Estimates from a network trained on simulations for real and hypothetical materials (not calculations):

amorphous La2O3-SiO2 (30.5 mol% SiO2, balance La2O3) was studied in ML-r2SCAN+rVV10 (remark: a learned potential made the glass), where its ρ equals 5.79 g/cm3. amorphous Zr59Ir34P7 was studied in ML-DFT-r2SCAN (remark: a learned potential made the glass), where its ρ equals 10.36 g/cm3. amorphous TiO2-MgO-P2O5 (molar ratio 75.1:19:5.8) was studied in ML-r2SCAN+rVV10 (remark: a learned potential made the glass), where its ρ equals 3.61 g/cm3. amorphous Te67In19Sb9Se5 was studied in ML-r2SCAN+rVV10 (remark: a learned potential made the glass), where its ρ equals 5.78 g/cm3. amorphous B2O3-ZnO (molar ratio 48.1:51.9) was studied in ML-r2SCAN+rVV10 (remark: a learned potential made the glass), where its ρ equals 3.25 g/cm3. Within ML-r2SCAN+rVV10, amorphous Si0.94Zr0.06O1.71N0.19 (remark: a learned potential made the glass) is found to have a ρ of 2.46 g/cm3. amorphous Al2O3-BaO (molar ratio 40.8:59.2) was studied in ML-r2SCAN+rVV10 (remark: a learned potential made the glass), where its ρ equals 4.23 g/cm3. Within ML-r2SCAN+rVV10, amorphous Sn37Se27Al36 (remark: a learned potential made the glass) is found to have a ρ of 4.66 g/cm3. amorphous Zr44Sn31Zn25 oxide was studied in ML-r2SCAN+rVV10 (remark: a learned potential made the glass), where its ρ equals 5.87 g/cm3. amorphous B2O3-Al2O3-MgO-SiO2 (molar ratio 59.3:10.2:18.6:11.9) was studied in ML-r2SCAN+rVV10 (remark: a learned potential made the glass), where its ρ equals 2.13 g/cm3. Within ML-r2SCAN+rVV10, amorphous Al2O3-TeO2-Nb2O5 (molar ratio 48:42.5:9.4) (remark: a learned potential made the glass) is found to have a ρ of 4.22 g/cm3. amorphous SiO2-B2O3-Al2O3-TiO2 (molar ratio 74.3:15:4.8:6) was studied in ML-r2SCAN+rVV10 (remark: a learned potential made the glass), where its ρ equals 2.20 g/cm3.